# Learned estimates of DFT results for known or invented materials (not simulated directly)

Calculations on a neutral V_Zr center in orthorhombic Zr5Pd4IrSn5 (space group Imm2) (Zr-rich limit) with ML-DFT-r2SCAN yield an E_f of 2.64 eV. Calculations on a neutral V_N center in tetragonal Zr26Sb4Ca2C19N13 (space group P4/mmm) (N-rich limit) with ML-DFT-r2SCAN yield an E_f of 2.10 eV.